Surrogate-model predictions for real and hypothetical materials (not simulated directly)

Li$_{6}$La$_{3}$Tm$_{2}$Bi$_{3}$S$_{15}$ [P2/m] | ML-r2SCAN + SOC | valence spin splitting coefficient α: 0.0000 eV Å
Sb$_{2}$Te$_{3}$ (antimony tritelluride) [R$\bar{3}$c] | ML-r2SCAN + SOC | valence spin splitting coefficient α: 0.0000 eV Å
calcium tin selenide CaSn$_{2}$Se$_{3}$ [P$\bar{3}$m1] | ML-r2SCAN + SOC | valence spin splitting coefficient α: 0.0000 eV Å
CrO$_{3}$ (chromium(VI) oxide) [P4/ncc] | ML-r2SCAN + SOC | valence spin splitting coefficient α: 0.0000 eV Å